Properties predicted by machine learning for real and hypothetical materials.

[ML-r²SCAN+rVV10 with HSE06 band edges] Cr(110) on SrO(110) (rock salt structure): ΦBn = 0.9 eV
[ML-r²SCAN+rVV10] Td-TaIrTe₄(001) deposited on γ′-Cu₃Al(001), fit 2 (remark: this method failed a lab check): work per unit area to separate the interface into two free surfaces = 0.8 J m⁻²
[ML-r2SCAN meta-GGA] melt-quenched amorphous Si₀.₅₇Ti₀.₂₅Ta₀.₁₈OxNy (N/(N+O) = 0.15) (remark: a learned potential made the glass): E_form = -2.6 eV atom⁻¹
[ML-HSE06 with spin–orbit coupling] InP/Zn0.5Cd0.5Se on InP(001) (remark: this method failed a lab check): conduction band offset ΔEc (positive if lower in InP) = 0.0 eV
[ML-r²SCAN+rVV10] Ag₄GaS₅Sc₃Se₃ (space group P1̄): formation energy = -1.1 eV atom⁻¹
[ML-r²SCAN+rVV10 with HSE06 band edges] fcc platinum(100) deposited on cubic SrN₂O₆(100) (remark: this method failed a lab check): ΦBn = 1.5 eV
[ML-r²SCAN+rVV10] melt-quenched amorphous Ge₀.₈₄Mg₀.₁Sr₀.₀₆O₁.₈₄ (remark: a learned potential made the glass): ρ = 4.0 g/cm^3
[ML-r²SCAN with HSE06's shift] amorphous Cu33Zr30Ni21Al16 oxynitride with 31% N (remark: a learned potential made the glass; this method failed a lab check): predicted Tauc optical gap = 3.2 eV